Values estimated by a neural network for possibly hypothetical materials (not calculations):

[ML-r2SCAN+rVV10] tetragonal strontium silver molybdenum oxide (Sr7AgMo2O2) in I4/mmm, #139: predicted band gap with SOC = 0.01 eV
[ML-r²SCAN] triclinic CaMgGa2Sn2Pd2 in P1, #1: predicted band gap with SOC = 0.00 eV
[ML-HSE06] monoclinic Zr7SnS16O64 in C2/m, #12: predicted band gap with SOC = 5.54 eV
[ML-HSE06] monoclinic strontium tungsten oxide (Sr2WO4) in C2/c, #15: predicted band gap with SOC = 1.19 eV
[ML-HSE06+D3] trigonal Ga5As5H5I2BrBi2 in P3m1, #156: predicted band gap with SOC = 0.98 eV
[ML-HSE06] trigonal cesium americium strontium chloride (CsAmSrCl6) in P312, #149: predicted band gap with SOC = 3.18 eV
[ML-HSE06] rhombohedral barium bismuth lutetium oxide (BaBi2LuO6) in R3, #146: predicted band gap with SOC = 0.71 eV
[ML-HSE06+D3] rhombohedral Zn(OTf)2 (ZnC2S2O6F6) in R-3, #148: predicted band gap with SOC = 8.06 eV
[ML-HSE06] orthorhombic BaBiCuTe2Se in Cmcm, #63: predicted band gap with SOC = 0.56 eV
[ML-HSE06] monoclinic GdAtBr2 in C2/m, #12: predicted band gap with SOC = 3.13 eV
[ML-HSE06] monoclinic cesium lutetium iodide (CsLu2I7) in C2/c, #15: predicted band gap with SOC = 3.52 eV
[ML-HSE06] orthorhombic yttrium bismuth telluride (Y3BiTe6) in Cmc21, #36: predicted band gap with SOC = 0.76 eV